Surrogate-model predictions for real and hypothetical materials (not first-principles results):

* amorphous Si95H5 at 2.445 g/cm³: ML-r2SCAN+rVV10 (remark: a learned potential made the glass) elastic modulus 119 GPa
* amorphous Ta81Zr19: ML-r2SCAN meta-GGA (remark: a learned potential made the glass; the modulus is about 15% above a fully relaxed glass's) elastic modulus 113 GPa
* a-Si-H-N (18 at.% H and 17 at.% N, balance Si, mass density 2.262 g cm⁻³): ML-r2SCAN+rVV10 (remark: a learned potential made the glass) elastic modulus 107 GPa
* a-Sn0.39W0.3In0.16Zn0.15O2.07: ML-r2SCAN+rVV10 (remark: a learned potential made the glass) elastic modulus 85 GPa